ML-r2SCAN+U and HSE06 predicts that BaMn(SeO4)2 [#148] has an optical permittivity ε_opt of 3.03.
ML-DFT-HSE06 gives BaGa2FeMo2O8 [#166] an optical permittivity ε_opt of 4.73.
ML-DFT-r2SCAN gives HgBe3Se4 [#121] an electronic contribution to the dielectric constant from r2SCAN of 6.68.
ML-DFT-HSE06 gives KLiZn2As2O8 [#6] an optical permittivity ε_opt of 2.63.
ML-DFT-HSE06 gives NaMg2SO6 [C2/m] an optical permittivity ε_opt of 2.57.
ML-DFT-r2SCAN predicts that silver niobate [#227] has an optical permittivity ε_opt of 6.16.
ML-r2SCAN and r2SCAN+rVV10 gives Sr2In2O5 [#164] an optical permittivity ε_opt of 3.92.
ML-DFT-HSE06 gives BiAlF6 [#8] an optical permittivity ε_opt of 2.37.
ML-DFT-r2SCAN predicts that KNa4I5 [Immm] has an electronic contribution to the dielectric constant from r2SCAN of 3.08.
ML-DFT-r2SCAN gives ordered ZnTe0.5S0.5 [#33] an optical permittivity ε_opt of 6.63.
ML-DFT-r2SCAN predicts that Na2Li4Ge3O9 [#62] has an optical permittivity ε_opt of 2.68.
ML-DFT-r2SCAN predicts that Ca9Ag2Cd4O14 [#12] has an electronic contribution to the dielectric constant from r2SCAN of 4.35.
ML-r2SCAN+U and HSE06 gives Ca2ScWO6 [P21/c] an optical permittivity ε_opt of 4.65.
ML-DFT-HSE06 predicts that defect chalcopyrite zinc indium telluride has an optical permittivity ε_opt of 8.3.
ML-DFT-r2SCAN gives Li7Tm7BeSi7O29 [#62] an optical permittivity ε_opt of 2.98.
ML-r2SCAN and r2SCAN+rVV10 predicts that Cs2PdSb2 [Cmcm] has an optical permittivity ε_opt of 8.1.
ML-DFT-r2SCAN predicts that barium yttrium oxide [#62] has an optical permittivity ε_opt of 3.99.
ML-DFT-HSE06 predicts that calcium scandate [#227] has an optical permittivity ε_opt of 3.52.
ML-DFT-r2SCAN predicts that YMoN3 [#15] has an electronic contribution to the dielectric constant from r2SCAN of 7.00.
ML-DFT-HSE06 gives NaSrAs3O9 [P-1] an optical permittivity ε_opt of 2.73.
ML-DFT-HSE06 predicts that GdBiTe3 [#11] has an optical permittivity ε_opt of 11.4.
ML-DFT-HSE06 predicts that BaMgSnS3 [#11] has an optical permittivity ε_opt of 5.41.
ML-DFT-r2SCAN predicts that Mg4Zn12TeSe15 [#8] has an electronic contribution to the dielectric constant from r2SCAN of 5.78.
ML-DFT-r2SCAN gives Rb7Ba7Hf7Ta8Cu3O46 [#14] an optical permittivity ε_opt of 4.68.
ML-DFT-r2SCAN predicts that MgAl2Se3S [#1] has an optical permittivity ε_opt of 4.74.
ML-DFT-HSE06 predicts that Ba3Ga2Ge3O12 [#230] has an optical permittivity ε_opt of 3.52.
ML-DFT-HSE06 predicts that SrSi2O5 [C2/c] has an optical permittivity ε_opt of 2.78.
ML-DFT-r2SCAN predicts that Ga2NP [#160] has an electronic contribution to the dielectric constant from r2SCAN of 7.86.
ML-DFT-HSE06 predicts that ordered BaBr1.2Cl0.8 [#189] has an optical permittivity ε_opt of 3.24.
ML-DFT-HSE06 gives Cu2AlSi4O11(OH) [P1] an optical permittivity ε_opt of 2.58.
ML-DFT-HSE06 predicts that Ba2VSn6O15 [#12] has an optical permittivity ε_opt of 3.67.
ML-PBE0 predicts that calcium stannate [#62] has an optical permittivity ε_opt of 3.72.